Compound & Symmetry & Method & Remark & Result \\
\hline
a-Ni$_{39}$B$_{39}$Co$_{22}$ & - & ML-r²SCAN & a learned potential made the glass & density 7.7 g/cm³ \\
triclinic ScTi$_{9}$N$_{9}$ & P$\bar{1}$, triclinic & ML-r²SCAN & - & shear modulus 174 GPa \\
C15 MgCu$_{2}$(110) on top of cubic Gd$_{2}$O$_{3}$(110) & - & ML-r2SCAN+rVV10 with HSE06 band edges & this method failed a lab check; 4f levels left out & electron barrier 1.4 eV \\
Mg4HfTa3N8 & R-3m & ML-r²SCAN & - & formation energy -1.4 eV per atom \\